Predictions of a model fitted to DFT

Crystal; Space group; System; Functional; Remark; Result
MnFePt3; C2/c; -; ML-DFT (r2SCAN); -; Drude plasma frequency 3.2 eV
BaMgTe2; Pnma, #62; lanthanum substitutional on barium; ML-r2SCAN+rVV10 with HSE06 band edges; further charges may be stable; (+1/0) charge transition level above the VBM 1.9 eV
Cu2NbO5; Pbca, #61; -; ML-r2SCAN+U; -; formation enthalpy -1.6 eV atom⁻¹
amorphous Pd oxide; -; -; ML-DFT (r2SCAN); a learned potential made the glass; ε(0) 16
SnGe2Si; I-42d; neutral Si vacancy, Si-rich; ML-DFT (r2SCAN); -; E_f 2.3 eV
GaN(10-10) covered by Mg3La; -; -; ML-DFT (r2SCAN); -; interfacial energy -0.3 J/m2
YAgAl4Ge2; R-3m, #166; -; ML-DFT (r2SCAN); -; formation enthalpy -0.3 eV atom⁻¹
Cs6PtTe2(011); Immm, #71; -; ML-r2SCAN+rVV10; -; ionization potential (IP) 2.7 eV
largely disordered BaW/a-Al2O3 interface, with 4.5 interfacial O atoms per nm²; -; -; ML-DFT (r2SCAN); a learned potential made the glass; work of adhesion Wad for rigid separation 2.3 J/m2
Tl2SeO4(011); P212121, #19; -; ML-r2SCAN+rVV10; -; ionization potential (IP) 6.2 eV
AgBiSnS4; Imma; (121) surface; ML-DFT (r2SCAN); -; specific surface energy 0.3 J/m2
LiB2C5N(110); Imm2, #44; -; ML-DFT (r2SCAN); -; ionization potential (IP) 4.2 eV
AgIn5Ga; C2/c; -; ML-DFT (r2SCAN); -; compression modulus 48 GPa
YF3(001)–Sn(100) interface; -; -; ML-r2SCAN+rVV10 with HSE06 band edges; -; electron injection barrier 4.4 eV
amorphous Se66P15Pb19; -; -; ML-DFT (r2SCAN); "a learned potential made the glass; the modulus is about 15% above a fully relaxed glass's"; Young's modulus of elasticity 18 GPa
TiN(001) on YF3(010) (β-YF3 structure); -; -; ML-r2SCAN+rVV10 with HSE06 band edges; -; electron injection barrier 2.3 eV
MgPt2; Pnma; (010) surface; ML-DFT (r2SCAN); -; WF 4.6 eV
CdZn2Ge3As2P4; Fdd2; -; ML-DFT (r2SCAN); without LO-TO splitting; maximum zone-center phonon frequency (no LO-TO splitting) 378 1/cm
YB4(110)/SnF4(001) stack; -; -; ML-r2SCAN+rVV10; this method failed a lab check; work of separation per unit area 3.0 J/m2
Si0.66Ga0.22Zr0.12O1.89 glass; -; -; ML-DFT (r2SCAN); a learned potential made the glass; ε(0) 5.9
LaInN2(01-12); P3121, #152; -; ML-DFT (r2SCAN); -; ionization potential (IP) 4.0 eV
junction between GaAs1−xSbx (x = 0.875) and InAs (substrate: AlAs0.4375Sb0.5625(001)); -; -; ML-HSE06 + SOC; this method failed a lab check; conduction band offset ΔEc (positive if lower in the first layer) -0.9 eV
RhPd2Cu9; P-3, #147; -; ML-DFT (r2SCAN); -; formation enthalpy 0.0 eV atom⁻¹
amorphous Zn70P30 oxide; -; -; ML-r2SCAN+rVV10; a learned potential made the glass; mass density 4.4 g cm⁻³